Estimates, from a fitted model

# ML-estimated Debye temperature Θ_D [K]
Lu3Ge0.4Ga0.6 = 200
Ta2W2.82Mo0.18 = 330
FeTiTaNb = 320
Ba0.42Sr0.58Pb3 = 130
RbNiSeO4F = 310
LaGe12Os4 = 340
Cu4La3 = 170
ZrAs1.12P0.28Se0.5 = 360
Cr0.54V2.46Ga = 440
trigonal Pb0.4Mn0.6I2 (No. 164) = 120
Pb0.9Si0.1 = 99
Ta0.46Nb0.54Se2 = 210
SrBi = 160
tetragonal NbAs2Pd2 (No. 139) = 250
hexagonal Y2Co12P6.3B0.7 (No. 174) = 490
Ga4Se3 = 250